# Estimates from a network trained on simulations for known or invented materials

Crystal & Space group & System & Theory & Defect formation energy [eV] \\
\hline
MgC & C2/m & V$_{Mg}$[0], magnesium chemical potential at its upper limit & ML-DFT (r2SCAN) & 1.48 \\
face-centered tetragonal indium & - & V$_{In}$[0], indium chemical potential at its upper limit & ML-DFT (r2SCAN) & 0.25 \\
InHg$_2$AlSe$_4$ & I-4 & V$_{Al}$[0], aluminum chemical potential at its upper limit & ML-r2SCAN+rVV10 & 3.17 \\
vanadyl arsenate & Cc & Vac$_{O}$[0], oxygen chemical potential at its upper limit & ML-DFT (r2SCAN) & 1.75 \\